- LaScO3 (100) (orthorhombic perovskite structure) with a Mo (110) overlayer: ML-r²SCAN+rVV10 with HSE06 band edges Schottky barrier to the conduction band 1.66 eV